At the ML-HSE06 + spin-orbit coupling level, In0.125Ga0.875As/In0.5625Al0.4375As on In0.25Al0.75As(001) (remark: this method failed a lab check) shows a band offset CBM(second layer) − CBM(first layer) of 0.25 eV.
At the ML-r²SCAN+rVV10 level, a (101) slab of monoclinic Ca₂GeSe₄ (space group P2₁) shows a surface energy of 0.48 J/m^2.
At the ML-DFT-HSE06 level, triclinic KMo₂O₄ (space group P1̄) shows an estimated bandgap energy of 1.07 eV.
At the ML-DFT-r2SCAN level, tetragonal ordered Hg₀.₈Zn₀.₂ (space group I4/mmm) shows an average linear thermal expansivity at T = 300 K of 28.8 ×10⁻⁶ K⁻¹.
At the ML-HSE06 + spin-orbit coupling level, GaSb₀.₀₆₂₅As₀.₉₃₇₅/Ga₀.₃₁₂₅In₀.₆₈₇₅P on a (110) Al₀.₃₁₂₅Ga₀.₆₈₇₅As substrate (remark: this method failed a lab check) shows a band offset VBM(first layer) − VBM(second layer) of 0.47 eV.
According to ML-DD-RSH-CAM, As on the Te site in orthorhombic Ba₄ZnSi₂Te₉ (space group Fmm2) (remark: further charges may be stable) has a (0/+1) defect level above the top of the valence band of 0.39 eV.
According to ML-r²SCAN+rVV10 with HSE06 band edges, CdCN₂ (011̄2) with a TiN (100) overlayer (remark: this method failed a lab check) has an electron injection barrier of 1.14 eV.
At the ML-r²SCAN+rVV10 level, TiO₂-Nb₂O₅-WO₃ glass (molar ratio 53.6:19:27.4) (remark: a learned potential made the glass) shows a mass density of 4.56 g/cc.
According to ML-DFT-r2SCAN, Y17MnZr6O36 (space group P1) has a static relative permittivity of 16.3.
According to ML-DFT-r2SCAN, tetragonal Ca₂TiGa₉ (space group P4/mmm) has a formation enthalpy of -0.32 eV/atom.
According to ML-r²SCAN+U, monoclinic MnGeF₄ (space group C2/c) has a G of 17.6 GPa.
According to ML-DFT-r2SCAN, amorphous In41Mg41Sn18 oxide (remark: a learned potential made the glass) has a static k value of 13.9.
According to ML-HSE06 + spin-orbit coupling, Si/Si0.8125Ge0.1875 on Si0.25Ge0.75(001) (remark: this method failed a lab check) has a band offset VBM(first layer) − VBM(second layer) of -0.09 eV.
At the ML-DFT-HSE06 level, N on O's site in Cs2C2O4 (space group P21/c) (remark: further charges may be stable) shows a (0/+1) defect level above the top of the valence band of 2.60 eV.
According to an ML model of the study of a defect (r²SCAN+rVV10, against HSE06's band edges), Te on the As site in monoclinic Mg₂Sn₂As₃P (space group C2) (remark: further charges may be stable) has a formation energy of the defect with the Fermi level at mid-gap, under growth conditions that favour it of 0.89 eV.
At the ML-DFT-HSE06 level, rhombohedral ScCuAg₁₃SnTe₅ (space group R3m) shows an estimated bandgap energy of 0.00 eV.
At the ML-r²SCAN+rVV10 with HSE06 band edges level, O on the F site in monoclinic C₈H₄F₃N (space group P2₁/c) (remark: further charges may be stable) shows a (0/+1) defect level above the top of the valence band of 0.22 eV.
At the ML-DFT-r2SCAN level, a PdIn contact to CdS (0001̄) shows a specific interfacial energy of 0.68 J/m^2.
At the ML-DFT-r2SCAN level, amorphous Si60Mg40 oxynitride with 18% N (remark: a learned potential made the glass) shows an energy of formation per atom of -2.55 eV/atom.
According to ML-DFT-r2SCAN, the a-Al₂O₃–largely disordered NiTa interface (remark: a learned potential made the glass; this method failed a lab check) has an EWF of 4.00 eV.
According to ML-r²SCAN+rVV10, P₂O₅-Al₂O₃-HfO₂ glass (molar ratio 75.2:15.2:9.5) (remark: a learned potential made the glass) has a mass density of 2.69 g/cc.
According to ML-DFT-r2SCAN, the (310) surface of Dy5Zn3AgSn (space group Pm-3m) has an E_vac − E_F of 3.43 eV.
At the ML-DFT-HSE06 level, Te₃₈Se₃₇Ge₁₄As₁₁ glass (remark: a learned potential made the glass) shows an estimated electronic gap not counting tail states of 1.71 eV.
According to ML-r²SCAN+rVV10, a (221̄) slab of monoclinic Pb₁₅CoS₄₈ (space group Cm) has an ionization energy of 5.05 eV.
According to ML-DFT-HSE06, trigonal CsPtAtO₆ (space group P312) has an estimated bandgap energy of 2.15 eV.
According to ML-DFT-r2SCAN, a dilute Si solute in Sn (space group Im-3m) has an enthalpy of dissolution of the solute from its elemental form of 1.00 eV.
At the ML-DFT-r2SCAN level, orthorhombic Tc₉Al₈Ge₁₀ (space group Pmm2) shows a plasma frequency of 1.95 eV.
According to ML-DFT-r2SCAN, a CrB contact to InAs (110) has a specific interfacial energy of 2.07 J/m^2.
At the ML-r²SCAN+rVV10 level, single-layer PtS₂ on a Cd (101̄0) electrode shows an energy per unit area to separate the interface into unrelaxed slabs of 0.51 J/m^2.
At the ML-r²SCAN with HSE06 band edges level, a H interstitial defect in monoclinic BiRuSe (space group P2₁/c) (in the growth regime where the defect forms most readily) (remark: further charges may be stable) shows a formation energy (E_F = E_g/2) of 1.19 eV.
At the ML-r²SCAN with hybrid band edges level, amorphous Al1O1.29N0.14 on InAs (remark: a learned potential made the glass; this method failed a lab check) shows a conduction band offset (CBO, the insulator relative to the semiconductor) of 3.39 eV.
According to ML-r²SCAN+U, monoclinic BaRa₂TiMo₂O₉ (space group C2) (remark: without LO-TO splitting) has a highest optical phonon frequency at Γ of 730 cm^-1.